Rough figures, taken from calculations and perturbed at random

According to approximate HSE, S on O's site in monoclinic HfO2 (P21/c) (remark: S_O(+8) may not be converged; the host may rearrange around S_O(+6); S_O(+6) may not be converged) has a (+6/+8) CTL above the VBM of 0.39 eV.
According to approximate HSE, In on Sn's site next to Nb on Sn's site in rutile SnO2 (P42/mnm) has a (0/+1) CTL above the VBM of -0.4 eV.
According to approximate HSE, F on S's site in 2H-MoS2 (P63/mmc) has a (0/+1) CTL above the VBM of 0.24 eV.
According to approximate HSE, Li on Ga's site next to N on O's site in β-Ga2O3 (C2/m) has a (+2/+3) CTL above the VBM of 2.06 eV.
According to approximate HSE, a Nb–vacancy defect pair (Nb_Zr–V_Zr) in monoclinic ZrO₂ (P2₁/c) (remark: the host may rearrange around Nb_Zr–v_Zr(0)) has a (-3/0) CTL above the VBM of 2.25 eV.
According to approximate HSE, Si on Al's site next to interstitial H in alpha-Al2O3 (R-3c) (remark: Si_Al–H_i(-2) has rearranged away from the named sites) has a (-2/-1) CTL above the VBM of 6.62 eV.
At the approximate HSE level, a Hf–Mg defect pair (Hf_Al–Mg_Al) in rhombohedral perovskite LaAlO₃ shows a (+1/+2) CTL above the VBM of 0.09 eV.
At the approximate HSE level, a B–B defect pair (B_Si–B_Si) in zircon-type HfSiO₄ (remark: the host may rearrange around B_Si–B_Si(+1); a lower state of B_Si–B_Si(+1) may be missing) shows a (-2/+1) CTL above the VBM of 1.52 eV.
At the approximate HSE level, a C–P defect pair (C_N–P_N) in GaN shows an acceptor ionization energy (-1/0) of 0.75 eV.
At the approximate HSE level, a C–Ge defect pair (C_Si–Ge_Si) in beta-Si₃N₄ (P6₃/m) shows a (0/+1) CTL above the VBM of 0.47 eV.
According to approximate HSE, a Zr–vacancy defect pair (Zr_Al–V_Al) in AlN has a (-2/-1) CTL above the VBM of 2.42 eV.
According to approximate HSE, Be vacancy in wurtzite BeO (P63mc) has a (0/+1) CTL above the VBM of 0.97 eV.
According to approximate HSE, a Hf–Y defect pair (Hf_Ge–Y_Ge) in hexagonal GeO₂ (remark: Hf_Ge–Y_Ge(0) is lower with its parts further apart; the host may rearrange around Hf_Ge–Y_Ge(+1); a lower state of Hf_Ge–Y_Ge(+1) may be missing) has a (0/+1) CTL above the VBM of 0.62 eV.
At the approximate HSE level, a Ga–Mg defect pair (Ga_Hf–Mg_Hf) in ordered Hf₀.₅Zr₀.₅O₂ (Pc) (modeled as an ordered alloy) (remark: the host may rearrange around Ga_Hf–Mg_Hf(-1)) shows a (-3/-1) CTL above the VBM of 1.9 eV.
At the approximate HSE level, N-site C in h-BN (P6₃/mmc) shows an acceptor ionization energy (-1/0) of 2.46 eV.
At the approximate HSE level, a F–F defect pair (Fᵢ–Fᵢ) in bixbyite In₂O₃ (Ia3̄) (remark: F_i–F_i can rearrange into a lower defect) shows a (-2/-1) CTL above the VBM of 1.99 eV.
According to approximate HSE, a C–O defect pair (C_Si–O_C) in 4H-SiC has a (+1/+2) CTL above the VBM of 1.6 eV.
According to approximate HSE, an Y–Y defect pair (Y_Ti–Y_Ti) in anatase TiO₂ (remark: the host may rearrange around Y_Ti–Y_Ti(+2); the host may rearrange around Y_Ti–Y_Ti(+1)) has a (+1/+2) CTL above the VBM of 1.36 eV.
According to approximate HSE, a Li–vacancy defect pair (Li_Zn–V_Zn) in InGaZnO₄ (P2/m) (modeled as an ordered alloy) (remark: the host may rearrange around Li_Zn–v_Zn(0)) has a (-2/0) CTL above the VBM of 1.51 eV.
According to approximate HSE, an O–Zn defect pair (O_P–Zn_Ga) in GaP has a (-2/0) CTL above the VBM of 1.71 eV.
According to approximate HSE, a N–F defect pair (N_O–Fᵢ) in quartz (SiO₂) (P3₂21) (remark: N_O–F_i can rearrange into a lower defect) has a (-2/-1) CTL above the VBM of 4.93 eV.
At the approximate HSE level, a Zn–F defect pair (Zn_Si–Fᵢ) in Si shows a (0/+1) CTL above the VBM of 0.3 eV.
At the approximate HSE level, a Mg–O defect pair (Mg_C–O_C) in cubic diamond (C) shows an acceptor ionization energy (-1/0) of 2.21 eV.
At the approximate HSE level, an Al–La defect pair (Al_Si–La_Zr) in zircon-type ZrSiO₄ (remark: the host may rearrange around Al_Si–La_Zr(+1)) shows a (-1/+1) CTL above the VBM of 0.99 eV.